Machine-learning estimates, not calculations

{"compound": "NiSi2(110)/BaH2(011) stack", "method": "estimated r²SCAN+rVV10", "remark": "this method failed a lab check: work of separation", "work of separation [J/m²]": 1}
{"compound": "Hf2S(10-12)/HgPo(110) stack", "method": "estimated r²SCAN+rVV10", "work of separation [J/m²]": 2.7}
{"compound": "Ca4P2O(001)/GdInO3(10-10) stack", "method": "estimated r²SCAN+rVV10", "work of separation [J/m²]": 2}
{"compound": "Mg(0001)/TaN-terminated ε-Fe2N-type Ta2N(−12−11)", "method": "estimated r²SCAN+rVV10", "remark": "this method has passed no lab check, and failed one on pairs that react", "work of separation [J/m²]": 2.5}
{"compound": "CoSi2(111)/Sr3Ti2O7(001) stack", "method": "estimated r²SCAN+rVV10", "remark": "this method failed a lab check: work of separation", "work of separation [J/m²]": 1.1}
{"compound": "Sc3InN(100)/CsPbCl3(100) stack", "method": "estimated r²SCAN+rVV10", "remark": "this method failed a lab check: work of separation", "work of separation [J/m²]": 1.4}
{"compound": "CdP2(010)/TlF(100) stack", "method": "estimated r²SCAN+rVV10", "work of separation [J/m²]": 0.3}
{"compound": "Hf(0001)/rock salt-type CaO(001)", "method": "estimated r²SCAN+rVV10", "remark": "this method failed a lab check: a work of adhesion's change between two substrates", "work of separation [J/m²]": 1}